Estimates for ideal, clean interfaces

| compound | functional | remark | ideal work of separation [J m-2] |
|---|---|---|---|
| ζ-Fe2N-type W2C (010) on fluorite-type PtIn2 (111) | surrogate r²SCAN+rVV10 | - | 2.68 |
| cubic BaMoO3 (110) on cubic CuBr (110) | surrogate r²SCAN+rVV10 | this method failed a lab check: work of separation | 0.93 |